ML estimates for possibly hypothetical materials

| compound | space group | functional | onset of direct absorption at 10 per μm [eV] |
|---|---|---|---|
| Rb2BaNp2O7 | I4/mmm | ML-r²SCAN shifted to the HSE06 gap | 4.16 |
| Ca2LaAuF8 | I4/mmm, tetragonal | ML-r²SCAN shifted to the HSE06 gap | 6.46 |
| BaNa4SrI4Br4 | I-42d, tetragonal | ML-r²SCAN+rVV10 shifted to the HSE06 gap | 5.62 |
| SiAs | Fd-3m | ML-r²SCAN+rVV10 shifted to the HSE06 gap | 3.03 |
| K11Lu3SnSbCl19 | P1, triclinic | ML-r²SCAN+rVV10 shifted to the HSE06 gap | 3.38 |
| SiGeSe3O | P2/m, monoclinic | ML-r²SCAN+rVV10 shifted to the HSE06 gap | 3.45 |
| Fe2ZnSe4 | Cm, monoclinic | ML-r²SCAN shifted to the HSE06 gap | 1.64 |
| RbO3 | P2_1/c, monoclinic | ML-r²SCAN shifted to the HSE06 gap | 3.65 |
| Na9Sm2AuBr18 | P-1, triclinic | ML-r²SCAN+rVV10 shifted to the HSE06 gap | 2.18 |
| Mg2Ge3O8 | P-1 | ML-r²SCAN+U shifted to the HSE06 gap | 6.26 |
| Pb2SiSnO6 | I4/mmm, tetragonal | ML-r²SCAN+U shifted to the HSE06 gap | 4.24 |
| Li8Zn4B24Se11S33 | C2, monoclinic | ML-r²SCAN shifted to the HSE06 gap | 4.37 |
| KS2 | P2_13, cubic | ML-r²SCAN shifted to the HSE06 gap | 3.55 |
| Co7(TeO4)2(OH)10 | P-1, triclinic | ML-r²SCAN shifted to the HSE06 gap | 4.88 |
| LiTlCl2F4 | I4/mmm, tetragonal | ML-r²SCAN+rVV10 shifted to the HSE06 gap | 4.54 |
| Ba2Ag2SeTeF2 | P312, trigonal | ML-r²SCAN shifted to the HSE06 gap | 3.30 |
| SbBSeS3 | P212121 | ML-r²SCAN+rVV10 shifted to the HSE06 gap | 2.69 |
| KLa2TaO6 | P2_1/c, monoclinic | ML-r²SCAN shifted to the HSE06 gap | 6.08 |
| Cs5LiEuTi8NbO23 | P-3m1 | ML-r²SCAN shifted to the HSE06 gap | 5.21 |
| LiNb6F19 | Pmma, orthorhombic | ML-r²SCAN+rVV10 shifted to the HSE06 gap | 1.84 |
| HfMg8Zn14Ga2O27 | Cc, monoclinic | ML-r²SCAN shifted to the HSE06 gap | 4.58 |
| Cd5S4Se | P3m1 | ML-r²SCAN+rVV10 shifted to the HSE06 gap | 3.46 |
| Ca2MnTi2Ge3O13 | P2_1/m, monoclinic | ML-r²SCAN+U shifted to the HSE06 gap | 4.63 |
| Y3BiRu4O14 | R-3m, rhombohedral | ML-r²SCAN shifted to the HSE06 gap | 1.63 |
| BiAlSe3 | P1, triclinic | ML-r²SCAN+rVV10 shifted to the HSE06 gap | 2.65 |
| K2ReCl6 | Fm-3m | ML-r²SCAN+rVV10 shifted to the HSE06 gap | 3.60 |
| Cs4NpBWSe6O3 | P1, triclinic | ML-r²SCAN shifted to the HSE06 gap | 2.55 |
| Fr2NaInCl6 | Fm-3m, cubic | ML-r²SCAN+rVV10 shifted to the HSE06 gap | 5.62 |
| Sr3GeSe4 | Pmn2_1, orthorhombic | ML-r²SCAN+rVV10 shifted to the HSE06 gap | 3.09 |
| Tl2BaF2Cl2 | Ama2, orthorhombic | ML-r²SCAN+rVV10 shifted to the HSE06 gap | 4.82 |
| KTlCuBr3 | P2_1/m, monoclinic | ML-r²SCAN+rVV10 shifted to the HSE06 gap | 4.35 |
| double perovskite Sr2TbRuO6 | - | ML-r²SCAN shifted to the HSE06 gap | 3.00 |